Learned estimates of DFT results for possibly hypothetical materials:

ML-r2SCAN with HSE06's shift run on a-(B₂O₃)₀.₇(Al₂O₃)₀.₂₅(Lu₂O₃)₀.₀₅ (remark: a learned potential made the glass; this method failed a lab check) finished: estimated Tauc gap = 7.13 eV
ML-r2SCAN+rVV10 run on barium silver arsenide (Ba₂AgAs) (Fm3̄m) finished: shear modulus = 21.7 GPa